Approximate values from a learned model (not simulated directly).

Calculations on PtF3·6H2O in P2_1/c with ML-r2SCAN+U+rVV10 yield a heat of formation of -1.20 eV per atom. With ML-r2SCAN, we obtain for Au3 Ga2 Zn2 in C2/m a heat of formation of -0.14 eV per atom.